Compound	Space group	System	Theory	Result
NiRhF6	R-3	(01-12) slab, from the bulk band edges	ML-r2SCAN	E_vac − E_VBM 8.3 eV
NaFe(SeF4)2	C2/m	for T = 300 K	ML-r2SCAN+U	lattice thermal conductivity κl in the absence of isotopic disorder 1.2 W/m-K
MgZnTeS	I212121	-	ML-DD-r2SCANH with spin-orbit coupling	estimated electronic band gap 3.1 eV
Tl3Zn46Ni18Ir2Rh4	Im-3	(100) surface	ML-r2SCAN	work function φ 4.2 eV